{"formula": "orthorhombic Ca₃BN₄", "sg": "Fmm2, orthorhombic", "xc": "ML-r2SCAN, from the Fermi surface", "mean plasma frequency [eV]": 1.8}
{"formula": "monoclinic Cu₂Si", "sg": "C2/m, monoclinic", "xc": "ML-DFT-r2SCAN", "intraband plasma frequency [eV]": 6.2}
{"formula": "Cu2AgGa", "sg": "Pnn2", "xc": "ML-DFT-r2SCAN", "intraband plasma frequency [eV]": 7.7}
{"formula": "rhombohedral W₂RbO₆", "sg": "R-3m, rhombohedral", "xc": "ML-DFT-r2SCAN", "intraband plasma frequency [eV]": 2.7}
{"formula": "HfPd6Si2", "sg": "C2/m", "xc": "ML-DFT-r2SCAN", "intraband plasma frequency [eV]": 4.1}
{"formula": "MgAl5V2", "sg": "I4/mmm", "xc": "ML-DFT-r2SCAN", "intraband plasma frequency [eV]": 2.9}
{"formula": "monoclinic Ti₂Te₂MoSe₂", "sg": "P2₁/m, monoclinic", "xc": "ML-DFT-r2SCAN", "intraband plasma frequency [eV]": 1.4}
{"formula": "Se6Ge2F", "sg": "P-62m", "xc": "ML-DFT-r2SCAN", "intraband plasma frequency [eV]": 2.5}
{"formula": "Rh2Ga3Ge2", "sg": "Cmcm", "xc": "ML-DFT-r2SCAN", "intraband plasma frequency [eV]": 3.8}
{"formula": "monoclinic Ca₄RuFe", "sg": "P2/m, monoclinic", "xc": "ML-DFT-r2SCAN", "intraband plasma frequency [eV]": 2.2}
{"formula": "Ba12Pd5Ag", "sg": "C2/m", "xc": "ML-r2SCAN+rVV10", "intraband plasma frequency [eV]": 2.0}
{"formula": "Al3Tc2Mo4W10", "sg": "C2/m", "xc": "ML-DFT-r2SCAN", "intraband plasma frequency [eV]": 3.8}
{"formula": "orthorhombic FeGaAg₂Ba", "sg": "Immm, orthorhombic", "xc": "ML-DFT-r2SCAN", "intraband plasma frequency [eV]": 2.6}
{"formula": "BaCu2AlS4", "sg": "I222", "xc": "ML-r2SCAN, from the Fermi surface", "mean plasma frequency [eV]": 1.6}
{"formula": "RuRh2Pt6", "sg": "C2/m", "xc": "ML-DFT-r2SCAN", "intraband plasma frequency [eV]": 5.7}
{"formula": "monoclinic Sc₃Tb₂S₇", "sg": "C2/m, monoclinic", "xc": "ML-DFT-r2SCAN", "intraband plasma frequency [eV]": 2.1}
{"formula": "Sr2Zr3Ag2", "sg": "Cmmm", "xc": "ML-DFT-r2SCAN", "intraband plasma frequency [eV]": 2.9}
{"formula": "monoclinic La₅SbTe₅", "sg": "C2/m, monoclinic", "xc": "ML-r2SCAN+rVV10", "intraband plasma frequency [eV]": 2.9}
{"formula": "Y6PtSn2", "sg": "P-62m", "xc": "ML-DFT-r2SCAN", "intraband plasma frequency [eV]": 2.3}
{"formula": "orthorhombic Ga₃Co₂Sc", "sg": "Imma, orthorhombic", "xc": "ML-DFT-r2SCAN", "intraband plasma frequency [eV]": 2.6}
{"formula": "filled beta-Mn-type Pd₂Mo₃N", "xc": "ML-DFT-r2SCAN", "intraband plasma frequency [eV]": 1.3}
{"formula": "monoclinic Pa₃Cs₄Ge₄O₁₇", "sg": "C2/m, monoclinic", "xc": "ML-DFT-r2SCAN", "intraband plasma frequency [eV]": 0.4}
{"formula": "monoclinic Ag₆Pt₅", "sg": "C2/m, monoclinic", "xc": "ML-DFT-r2SCAN", "intraband plasma frequency [eV]": 4.9}
{"formula": "monoclinic In₃Ir₂RhY₃", "sg": "Cm, monoclinic", "xc": "ML-DFT-r2SCAN", "intraband plasma frequency [eV]": 3.4}
{"formula": "orthorhombic Sc₆Si₅", "sg": "Ibam, orthorhombic", "xc": "ML-DFT-r2SCAN", "intraband plasma frequency [eV]": 1.7}
{"formula": "tetragonal AlRu₆Ge", "sg": "P4/mmm, tetragonal", "xc": "ML-DFT-r2SCAN", "intraband plasma frequency [eV]": 4.9}
{"formula": "orthorhombic Mo₃NbB₄", "sg": "Pmm2, orthorhombic", "xc": "ML-DFT-r2SCAN", "r2SCAN plasma frequency [eV]": 5.5}
{"formula": "orthorhombic InZn₂Zr₂", "sg": "Cmmm, orthorhombic", "xc": "ML-DFT-r2SCAN", "intraband plasma frequency [eV]": 3.2}
{"formula": "orthorhombic ZnInAg₂Mg₂Sc₂", "sg": "Amm2, orthorhombic", "xc": "ML-DFT-r2SCAN", "intraband plasma frequency [eV]": 3.9}
{"formula": "orthorhombic Al₄Ru₃Y₂", "sg": "Cmce, orthorhombic", "xc": "ML-DFT-r2SCAN", "intraband plasma frequency [eV]": 2.6}
{"formula": "hexagonal W₂SbSe₃", "sg": "P-62m, hexagonal", "xc": "ML-r2SCAN+rVV10", "intraband plasma frequency [eV]": 2.9}
{"formula": "cubic Mn₅CuO₈", "sg": "F-43m, cubic", "xc": "ML-DFT-r2SCAN", "intraband plasma frequency [eV]": 1.5}